Machine-learning estimates, not calculations

w-AlN, C at an interstitial site and Fe substituting for Al side by side by ML-HSE06 (remark: shallow levels aren't counted) => thermodynamic +2/+1 level above the valence band 1.09 eV
wurtzite GaN, Fe on Ga's site next to interstitial Ga by ML-predicted HSE06 (remark: shallow levels aren't counted) => location of ε(+3/+2) above the valence band edge 0.6 eV
baddeleyite-type HfO2, one Mo atom in place of a host Hf atom in the first coordination shell of a single H interstitial by surrogate HSE06 (remark: shallow levels aren't counted) => thermodynamic charge transition level (+2/+1) from the valence band 2.99 eV
cubic Sc2O3, complex of Na replacing a Sc atom and an extra, interstitial C atom by ML-HSE06 (remark: shallow levels aren't counted) => energy of the -3/-4 transition above the valence band top 4.8 eV